Surrogate-model predictions

Task: estimate the ML-predicted HSE06 result for a complex of a S dopant on a Si site and an interstitial vanadium atom in zinc-blende SiGe [F$\bar{4}$3m] (alloy in an ordered configuration).
Answer: pairing energy (energy released on pairing) for Fermi energy at mid-gap 0.83 eV

Q: What does ML-HSE06 give for the F–K complex (FS–KMo) in 2H-MoS$_2$ [P6$_3$/mmc]?
A: The pairing energy (energy released on pairing) for neutral pair from neutral constituents is 2.59 eV.

Task: estimate the ML-estimated HSE06 result for the Mg–Nb complex (MgGa–NbGa) in monoclinic Ga$_2$O$_3$.
Answer: pairing energy (energy released on pairing) for (Mg$_\text{Ga}$–Nb$_\text{Ga}$)$^{-1}$ formed from Mg$_\text{Ga}^{-1}$ + Nb$_\text{Ga}^{0}$ 0.06 eV

Q: What does ML-estimated HSE06 give for the Hf–vacancy complex (HfGa–VN) in GaN?
A: The pairing energy (energy released on pairing) for (Hf$_\text{Ga}$–V$_\text{N}$)$^{+1}$ formed from Hf$_\text{Ga}^{+1}$ + V$_\text{N}^{0}$ is 0.38 eV.

Q: What does estimated HSE06 give for the P–Sc complex (PSi–ScHf) in zircon-type HfSiO$_4$?
A: The pairing energy (energy released on pairing) for (P$_\text{Si}$–Sc$_\text{Hf}$)$^{+1}$ formed from P$_\text{Si}^{+1}$ + Sc$_\text{Hf}^{0}$ is 0.12 eV.

Task: estimate the surrogate HSE06 result for As on C's site next to interstitial C in 4H-SiC [P63mc].
Answer: pairing energy (energy released on pairing) for (As$_\text{C}$–C$_\text{i}$)$^{+2}$ formed from As$_\text{C}^{+1}$ + C$_\text{i}^{+1}$ -0.32 eV

Task: estimate the ML-estimated HSE06 result for Si on Hf's site next to interstitial C in HfZrO4 [Pc] (an ordered alloy).
Answer: pairing energy (energy released on pairing) for (Si$_\text{Hf}$–C$_\text{i}$)$^{0}$ formed from Si$_\text{Hf}^{0}$ + C$_\text{i}^{0}$ 1.88 eV

Q: What does surrogate HSE06 give for C on O's site next to interstitial O in monoclinic ZrO2 [P21/c]?
A: The pairing energy (energy released on pairing) for (C$_\text{O}$–O$_\text{i}$)$^{-4}$ formed from C$_\text{O}^{-2}$ + O$_\text{i}^{-2}$ is -0.59 eV.

Task: estimate the ML-predicted HSE06 result for the In–Si complex (InAl–SiAl) in alpha-Al$_2$O$_3$ [R$\bar{3}$c].
Answer: pairing energy (energy released on pairing) for (In$_\text{Al}$–Si$_\text{Al}$)$^{-1}$ formed from In$_\text{Al}^{0}$ + Si$_\text{Al}^{-1}$ 0.63 eV

Task: estimate the ML-HSE06 result for O on S's site next to W on S's site in 2H-WS2 [P63/mmc].
Answer: pairing energy (energy released on pairing) for (O$_\text{S}$–W$_\text{S}$)$^{-1}$ formed from O$_\text{S}^{0}$ + W$_\text{S}^{-1}$ 0.14 eV

Q: What does ML-predicted HSE06 give for In on B's site next to Nb on B's site in cubic BAs [F-43m]?
A: The pairing energy (energy released on pairing) for (In$_\text{B}$–Nb$_\text{B}$)$^{+2}$ formed from In$_\text{B}^{0}$ + Nb$_\text{B}^{+2}$ is 0.02 eV.

Q: What does estimated HSE06 give for the Be–Sc complex (BeHf–ScHf) in monoclinic HfO$_2$ [P2$_1$/c]?
A: The pairing energy (energy released on pairing) for (Be$_\text{Hf}$–Sc$_\text{Hf}$)$^{+1}$ formed from Be$_\text{Hf}^{+1}$ + Sc$_\text{Hf}^{0}$ is 1.01 eV.

Q: What does estimated HSE06 give for the Ga–Ti complex (GaN–TiSi) in beta-Si$_3$N$_4$?
A: The pairing energy (energy released on pairing) for (Ga$_\text{N}$–Ti$_\text{Si}$)$^{+4}$ formed from Ga$_\text{N}^{+4}$ + Ti$_\text{Si}^{0}$ is 1.65 eV.

Q: What does surrogate HSE06 give for Hf on Ga's site next to Mn on Ga's site in zinc-blende GaAs [F-43m]?
A: The pairing energy (energy released on pairing) for (Hf$_\text{Ga}$–Mn$_\text{Ga}$)$^{0}$ formed from Hf$_\text{Ga}^{+1}$ + Mn$_\text{Ga}^{-1}$ is 0.39 eV.

Q: What does estimated HSE06 give for the P–Li complex (P$_\text{Si}$–Li$_\text{i}$) in α-quartz SiO$_2$ [P3$_2$21]?
A: The pairing energy (energy released on pairing) for (P$_\text{Si}$–Li$_\text{i}$)$^{-2}$ formed from P$_\text{Si}^{-1}$ + Li$_\text{i}^{-1}$ is 0.44 eV.

Q: What does ML-estimated HSE06 give for the Au–Cl complex (AuSi–ClSi) in Si?
A: The pairing energy (energy released on pairing) for neutral pair from neutral constituents is 2.66 eV.

Q: What does ML-predicted HSE06 give for Cl on O's site next to N on O's site in cubic Sc2O3 [Ia-3]?
A: The pairing energy (energy released on pairing) for (Cl$_\text{O}$–N$_\text{O}$)$^{-1}$ formed from Cl$_\text{O}^{0}$ + N$_\text{O}^{-1}$ is 0.15 eV.

Task: estimate the ML-HSE06 result for a complex of a Ge dopant on a B site and an interstitial vanadium atom in c-BN.
Answer: pairing energy (energy released on pairing) for (Ge$_\text{B}$–vanadium$_\text{i}$)$^{-1}$ formed from Ge$_\text{B}^{0}$ + vanadium$_\text{i}^{-1}$ 2.59 eV

Task: estimate the surrogate HSE06 result for Sc on Mg's site next to interstitial Co in MgO [Fm-3m].
Answer: pairing energy (energy released on pairing) for (Sc$_\text{Mg}$–Co$_\text{i}$)$^{+4}$ formed from Sc$_\text{Mg}^{+1}$ + Co$_\text{i}^{+3}$ -1.51 eV

Task: estimate the surrogate HSE06 result for the Cd–H complex (Cd$_\text{Y}$–H$_\text{i}$) in cubic Y$_2$O$_3$.
Answer: pairing energy (energy released on pairing) for (Cd$_\text{Y}$–H$_\text{i}$)$^{+1}$ formed from Cd$_\text{Y}^{0}$ + H$_\text{i}^{+1}$ 0.43 eV

Task: estimate the ML-estimated HSE06 result for the Hf–Zn complex (HfGa–ZnGa) in GaP.
Answer: pairing energy (energy released on pairing) for Fermi energy at the conduction band edge 0.39 eV

Task: estimate the ML-HSE06 result for Na on Cu's site next to interstitial Be in Cu2O [Pn-3m].
Answer: pairing energy (energy released on pairing) for neutral pair from neutral constituents 0.09 eV

Task: estimate the ML-estimated HSE06 result for the Si–C complex (Si$_\text{La}$–C$_\text{i}$) in hexagonal La$_2$O$_3$ [P$\bar{3}$m1].
Answer: pairing energy (energy released on pairing) for (Si$_\text{La}$–C$_\text{i}$)$^{-1}$ formed from Si$_\text{La}^{+1}$ + C$_\text{i}^{-2}$ 1.85 eV

Task: estimate the ML-estimated HSE06 result for the Ag–La complex (AgW–LaW) in 2H-WSe$_2$.
Answer: pairing energy (energy released on pairing) for (Ag$_\text{W}$–La$_\text{W}$)$^{+1}$ formed from Ag$_\text{W}^{0}$ + La$_\text{W}^{+1}$ 1.14 eV